Learned estimates of DFT results for known or invented materials (not calculations):

formula & method & remark & result \\
\hline
KNbO₃/KTa₀.₅Nb₀.₅O₃ interface on a (001) PbTiO₃ substrate & an ML model of a dielectric-dependent hybrid + SOC & this method failed a lab check & ΔE_c (KTa₀.₅Nb₀.₅O₃ relative to KNbO₃) 0.28 eV \\
β-Al₀.₇₅In₀.₂₅GaO₃/β-ScInO₃ interface on a (010) β-Al₀.₅In₀.₂₅Ga₁.₂₅O₃ substrate & an ML model of a dielectric-dependent hybrid + SOC & this method failed a lab check & ΔE_c (β-ScInO₃ relative to β-Al₀.₇₅In₀.₂₅GaO₃) -0.22 eV \\
β-AlIn₀.₂₅Ga₀.₇₅O₃/β-Al₀.₂₅In₀.₂₅Ga₁.₅O₃ interface on a (010) β-Al₀.₇₅In₀.₂₅GaO₃ substrate & an ML model of a dielectric-dependent hybrid + SOC & this method failed a lab check & ΔE_c (β-Al₀.₂₅In₀.₂₅Ga₁.₅O₃ relative to β-AlIn₀.₂₅Ga₀.₇₅O₃) -0.63 eV \\
β-Al₀.₅In₀.₅GaO₃/β-Al₀.₂₅In₀.₅Ga₁.₂₅O₃ interface on a (001) β-Al₁.₅In₀.₅O₃ substrate & an ML model of a dielectric-dependent hybrid + SOC & this method failed a lab check & ΔE_c (β-Al₀.₂₅In₀.₅Ga₁.₂₅O₃ relative to β-Al₀.₅In₀.₅GaO₃) -0.15 eV \\
SrSnO3/Sr0.5Ca0.5HfO3 on CaHf0.5Sn0.5O3(001) & an ML model of a dielectric-dependent hybrid + SOC & this method failed a lab check & ΔE_c (Sr₀.₅Ca₀.₅HfO₃ relative to SrSnO₃) 2.22 eV \\
La₀.₅Bi₀.₅Al₀.₅Sc₀.₅O₃/SrSnO₃ interface on a (001) PbZr₀.₂₅Ti₀.₇₅O₃ substrate & an ML model of a dielectric-dependent hybrid + SOC & this method failed a lab check & ΔE_c (SrSnO₃ relative to La₀.₅Bi₀.₅Al₀.₅Sc₀.₅O₃) -0.73 eV \\
CaSnO₃/PbHfO₃ interface on a (001) Ba₀.₅Sr₀.₅TiO₃ substrate & an ML model of a dielectric-dependent hybrid + SOC & this method failed a lab check & ΔE_c (PbHfO₃ relative to CaSnO₃) -0.37 eV \\
LaLuO₃/Ba₀.₅Ca₀.₅ZrO₃ interface on a (001) K₀.₅Na₀.₅NbO₃ substrate & an ML model of a dielectric-dependent hybrid + SOC & this method failed a lab check & ΔE_c (Ba₀.₅Ca₀.₅ZrO₃ relative to LaLuO₃) -1.95 eV \\